Estimates, from a fitted model

Table. ML-estimated fundamental band gap [electronvolts].
Zn4H6Se4O15 is 4.75
Sb$_{1.94}$Al$_{0.06}$Se$_3$ is 1.11
AlSb0.92P0.08 is 1.61
K$_2$TeMo$_2$O$_9$ is 3.46
KSnSe$_3$ is 1.77
Sc0.2Y0.8H2.9 (P-3c1) is 2.46
LiClO$_3$ (P6$_3$, no. 173) is 7.89
Sr$_2$InVO$_6$ is 2.63
SrCa$_9$Ge$_{16}$B$_6$O$_{51}$ is 5.44
SrSc$_{12}$O$_{19}$ is 5.81
LaTa$_4$Cr$_3$O$_{16}$ is 2.85
Rb$_4$Zr$_3$Se$_{15}$ is 1.82
GdCd$_{3.95}$Sr$_{0.05}$B$_3$O$_{10}$ is 3.81
Nd$_3$Mg$_{0.5}$SiS$_{6.5}$Se$_{0.5}$ is 2.60
CuAs$_2$ is 0.99
Dy$_4$Si(SeO)$_4$ is 2.05